Estimates, from a fitted model

In addition, the ML-estimated band gap of La₁.₉₂Y₀.₀₈CoBiO₆ is 1.43 electron volts.
Product: Nd₀.₁Gd₁.₉O₃
ML-estimated shear modulus: 62 GPa
At 300 K, Y₃Bi (Fm3̄m, no. 225) has an ML-estimated unit-cell parameter a of 0.482 nm.
Q: What is the ML-estimated Debye temperature of Ce₃InP₀.₁₃₆₅N₀.₇₇₃₅O₀.₀₅?
A: 246 K.
For TiTe2Se3O9, the room-temperature ML-estimated lattice part of the thermal conductivity is 0.152 W/mK.
We take the ML-estimated thermal conductivity of Mn₃Si₂O₆ to be 3.68 W/(m K).
In contrast, Mo0.6W0.4Se2 has an ML-estimated energy gap of 1.62 eV.
The ML-estimated room-temperature thermal conductivity of Cu3NbS3.51Se0.49 is roughly 2.45 W/(m K).
Lab notebook, p. 12: Bi₁₃Se₁₇Br₃, ML-estimated band gap = 0.74 eV
As discussed, the ML-estimated highest zone-center phonon frequency of La₂.₆Ca₀.₄Te₄ is 165 wavenumbers.
Under ambient conditions, Rb₀.₀₅K₀.₉₅ScSe₂O₆ has an ML-estimated band gap E_g of 5.2 electronvolts.
Properties of HoInSi
ML-estimated melting temperature T_m: 1370 kelvins